Compound  Space group  Method  Electrical resistivity at 300 K [μΩ cm]
tetragonal Os2ThP2  I4/mmm  ML-r2SCAN  43.2
Heusler AlTiNi2  -  ML-r2SCAN  45.9
cubic CuIrSb2  Fm-3m  ML-r2SCAN  30.6
tetragonal In5CuHf2  P4/mmm  ML-r2SCAN  13.1
tetragonal W5V4Ta  P4/mmm  ML-r2SCAN  8.9
cubic In2Ra  Fd-3m  ML-PBEsol  34.2
Li13Ag3  Amm2  ML-r2SCAN  15.5
Ge3Tl2S2  R-3m  ML-r2SCAN  89
monoclinic VAc3O2  C2/c  ML-r2SCAN  112
hexagonal OCo3  P6_3/mmc  ML-r2SCAN  23.2
monoclinic Pb2RuMo9N12  C2/m  ML-PBEsol  92
orthorhombic InTa4C2  Cmcm  ML-r2SCAN  46.5
rhombohedral Co12Al29Ti14  R-3m  ML-r2SCAN  95
RhPdP  P-62m  ML-PBEsol  36.8
monoclinic NpPd2Rb2Te4  C2/m  ML-r2SCAN  123
monoclinic RhCrO4  P2_1/c  ML-PBEsol  48
cubic Re3Hf3N  Fd-3m  ML-r2SCAN  110
Sc2OsC2  Pnma  ML-PBEsol  50
trigonal Cu2Ga13Ca4B  P-3m1  ML-r2SCAN  29.5
Dy2Mg3InRu6  P4/mmm  ML-r2SCAN  22.1
monoclinic Th5Se8  C2/m  ML-r2SCAN  159
orthorhombic CuPt6Ni8  Fmmm  ML-r2SCAN  6.1
tetragonal Mo2YB2C  I4/mmm  ML-r2SCAN  36.5
trigonal NiS2  P-3m1  ML-PBEsol + SOC  28.2
monoclinic Rh9Fe4In6Nb6Ti6  Cm  ML-r2SCAN  89
orthorhombic Cu4Au  Ccce  ML-PBEsol + SOC  3.36
ZrTaMnAg  P4/mmm  ML-PBEsol  32.3
trigonal Nb2ZrB3  P-3m1  ML-r2SCAN  15.5
rhombohedral Co12BaB6  R-3m  ML-r2SCAN  38.3
monoclinic Ag6TmTbAs2  Pc  ML-r2SCAN  39.7
rhombohedral HfLuCN  R3m  ML-r2SCAN  25.3
GdNiGe2  Cmcm  ML-PBEsol  28.1